A fitted model's guesses for known or invented materials:

We ran ML-r2SCAN on rhombohedral Tb2Fe17C3 in R-3m (remark: 4f levels left out) and found that its estimated band gap is 0.00 eV.
We ran ML-r2SCAN on FePtB in Cmcm and found that its shear modulus is 77 GPa.
We ran ML-HSE06 with spin–orbit coupling on AlAs0.25Sb0.75/In0.1875Ga0.8125As0.4375P0.5625 on GaAs(001) (remark: this method failed a lab check) and found that its hole barrier from the first layer into the second is 0.73 eV.
When amorphous S0.38Ga0.34Sb0.28 is calculated with ML-r²SCAN with HSE06's shift (remark: a learned potential made the glass; this method failed a lab check), the estimated Tauc gap is 0.82 eV.
When I4/mmm In(101) on Fm-3m GeTe(111) is calculated with ML-r²SCAN+rVV10 with HSE06 band edges (remark: this method failed a lab check), the electron barrier is 0.27 eV.
When a (11-1)-oriented surface of monoclinic GeSn2O6 in C2/c is calculated with ML-r²SCAN+rVV10, the surface energy is 0.93 J/m2.
When amorphous Ag50In24Hf18W8 oxide is calculated with ML-r²SCAN with HSE06's shift (remark: a learned potential made the glass; this method failed a lab check), the estimated Tauc gap is 2.71 eV.
When F-43m InSb(110) on P21/c TaON(100) is calculated with ML-r²SCAN+rVV10 with HSE06 band edges, the valence offset (film less substrate) is 2.57 eV.
We ran ML-r²SCAN with HSE06 band edges on Mg_Ra in triclinic Ra4Bi2O9 in P-1 (remark: further charges may be stable) and found that its transition level above valence band (+1/0) is 0.81 eV.
When a (10-17)-oriented surface of rhombohedral In3GeTe12Pd4 in R-3m is calculated with ML-r2SCAN, the work function is 4.93 eV.
When the cubic KMgH3(110)/orthorhombic AlTaO4(010) interface is calculated with ML-r²SCAN+rVV10 with HSE06 band edges, the valence offset (film less substrate) is 1.48 eV.
We ran ML-HSE06 on F on O's site in Mg2V2O7 in P21/c (remark: further charges may be stable) and found that its transition level above valence band (+1/0) is 2.44 eV.